Machine-learning estimates, not calculations

I4/mmm Gd2BiO2(101) on Pbcn V2C(111) by surrogate r2SCAN+rVV10 → work of separation (WoS) 2.7 J/m2
Ti (0001)/TiSi (110) interface by surrogate r2SCAN+rVV10 (remark: this method has passed no lab check, and failed one on pairs that react) → interfacial cleavage energy 3.8 J/m2
Pmmn CuTe(001) on Im-3m Nb(111) by surrogate r2SCAN+rVV10 → work of separation (WoS) 2.5 J/m2
D022 NbGa3 (001)/rhombohedral LaCuO2 (01-12) by surrogate r2SCAN+rVV10 (remark: this method failed a lab check: work of separation) → work of separation (WoS) 1.2 J/m2
tetragonal Nb5Te4 (100)/trigonal Ge2As2Te5 (0001) by surrogate r2SCAN+rVV10 (remark: this method failed a lab check: work of separation) → work of separation (WoS) 0.2 J/m2
Imma BaAg2(011) on P63/mmc MoSe2(0001) by surrogate r2SCAN+rVV10 (remark: this method failed a lab check: work of separation) → work of separation (WoS) 0.8 J/m2
monoclinic MgV2O6 (001)/tetragonal FeF2 (001) by surrogate r2SCAN+rVV10 → work of separation (WoS) 0.8 J/m2
cubic FeRh (100)/hexagonal Y5Ge3 (10-10) by surrogate r2SCAN+rVV10 → work of separation (WoS) 3.1 J/m2